Surrogate-model predictions

When the hydrogen-carbon pair (H_{i}–C_{O}) in ZnO is calculated with ML-estimated HSE, the complex binding energy (energy cost of separating the pair) for (C_{O}–H_{i})^3+ formed from C_{O}^2+ + H_{i}^+ is -0.4 eV.
When K on Ga's site next to La on Ga's site in wurtzite GaN in P63mc is calculated with estimated HSE (remark: shallow levels aren't counted), the (0/+) CTL above the VBM is 0.4 eV.
We ran estimated HSE on the copper-copper pair (Cu_{i}–Cu_{i}) in hafnon (HfSiO4) and found that its complex binding energy (energy cost of separating the pair) for Fermi level at the conduction band minimum is 0.72 eV.
When Be on Hf's site next to a vacancy of O in HfO2 in Pca21 is calculated with ML-estimated HSE, the complex binding energy (energy cost of separating the pair) for (Be_{Hf}–V_{O})^4- formed from Be_{Hf}^2- + V_{O}^2- is -0.27 eV.